Surrogate-model predictions

Crystal, Method, Remark, Result
Nb(111)/BaMg2As2(0001), estimated r2SCAN+rVV10, this method failed a lab check: work of separation, work of interfacial separation 2.52 J/m²
CoGa3(001)/Au(100), estimated r2SCAN+rVV10, -, work of interfacial separation 2.57 J/m²
P63/mmc Pr(0001) on Pnma YScO3(001), estimated r2SCAN+rVV10, this method failed a lab check: work of separation, work of interfacial separation 1.44 J/m²
film of Pb(111) on Ta-terminated ε-Fe2N-type Ta2N(0001), estimated r2SCAN+rVV10, "this method has passed no lab check, and failed one on pairs that react", work of separation (WoS) 2.71 J/m²
I-4 Ni3P(110) on Pmmn TaNi3(001), estimated r2SCAN+rVV10, -, work of interfacial separation 3.53 J/m²
ZnGa2Te4(001)/InGaO3(11-20), estimated r2SCAN+rVV10, -, work of interfacial separation 1.28 J/m²
BeTe(100)/Si3Ge(110) [diamond structure (100)], estimated r2SCAN+rVV10, -, work of interfacial separation 2.49 J/m²
Pnma IrSi(010) on P6/mmm NdGa2(10-11), estimated r2SCAN+rVV10, -, work of interfacial separation 2.92 J/m²
Cmcm HfSi2(021) on I4/mmm La2BiO2(101), estimated r2SCAN+rVV10, -, work of interfacial separation 1.47 J/m²
P63/mmc Ti2AlC(0001) on Pa-3 RuS2(100), estimated r2SCAN+rVV10, this method failed a lab check: work of separation, work of interfacial separation 3.83 J/m²
SrCO3(001)/TiO2(101) (I41/amd), estimated r2SCAN+rVV10, -, work of interfacial separation 0.76 J/m²
P6/mmm ZrB2(10-11) on R-3m Sr2NBr(10-14), estimated r2SCAN+rVV10, this method failed a lab check: work of separation, work of interfacial separation 0.89 J/m²